## potassium lithium tin telluride K2Li2SnTe4 (space group Fmm2), (131) face, from the bulk band edges
ML-HSE06 results
ionization energy: 5.19 eV

## Ca3MoO5 (space group P1)
ML-r2SCAN+U results
shear modulus: 60 GPa

## cadmium manganese oxide Cd2MnO4 (space group Pbam)
ML-r2SCAN+U and PBEsol+U results
electronic permittivity: 7.40

## crystalline Hf3MoC4 on amorphous HfO2
ML-r²SCAN results
remark: a learned potential made the glass
unrelaxed work of separation: 2.03 J/m²